Estimates, from a fitted model

For each compound: ML-estimated band gap [eV]; ML-estimated thermal expansion coefficient α [10⁻⁶ K⁻¹]; ML-estimated heat of formation [eV/atom]
LaAgTeS is 1.77, 13, -1.4
AsEuRbS4 is 1.57, 22, -1.2
In0.14Ga0.86N is 2.80, 4.3, -0.61
Sn0.3Te0.28Pb0.72Se0.7 is 0.09, 21, -0.43
AgCo(BaN)4 is 0.77, 18, -0.60
Ag3SBr0.3I0.7 is 1.01, 21, -0.20
Bi0.7Sb1.3Te2S is 0.33, 16, -0.19
NdNa3Te0.08Se2.92 is 2.49, 23, -1.6
Sr0.94Ba0.06GeOS2 is 3.84, 11, -1.8
CsEuH3 is 2.18, 26, -0.52
Ag2GeSe4Zn is 1.61, 6.5, -0.39
Zn0.22Mg0.78In2O4 is 3.69, 8, -2.2
Li11O16RbV4 is 3.76, 20, -2.5
Ge3KS8Y is 2.84, 13, -1.0
K0.99Rb0.01SrBe2B2O6F is 7.05, 14, -3.0
Ca0.3Cu0.7O is 1.16, 14, -1.5